Task: estimate the ML-r2SCAN+rVV10 result for Sn3Sb2Se3 in No. 221.
Answer: resistivity times mean free path 41.6 ×10⁻¹⁶ Ω m²

Q: What does ML-r2SCAN meta-GGA give for CaIn2Ge2O8 in No. 147 (for T = 300 K)?
A: The lattice thermal conductivity (c) is 3.23 W/(m K).

Task: estimate the ML-r2SCAN meta-GGA result for LaSr4In5 in P4/mmm.
Answer: hydrostatic bulk modulus 34 GPa

Q: What does ML-r2SCAN+rVV10 with HSE06 band edges give for monoclinic ZrTe3(001)/monoclinic Ta2O5(110) (remark: this method failed a lab check)?
A: The hole barrier is 1.73 eV.

Q: What does ML-r2SCAN meta-GGA give for CaRh2Sn in No. 59?
A: The absorption of a small sphere in water (700 to 1350 nm) is 5.36 μm²/μm³.

Q: What does ML-r2SCAN meta-GGA give for La2In3Ge5 in No. 72?
A: The interband ε2 (2 eV) is 25.3.

Q: What does ML-r2SCAN, against HSE06's band edges give for mercury at the zinc position (Hg_Zn) in ZnTeO4 in No. 13?
A: The defect's deepest level, from the nearer band edge is 0.73 eV.

Task: estimate the ML-r2SCAN meta-GGA result for ZnTlO3 in No. 12.
Answer: reflectance (650 nm) 21.4 %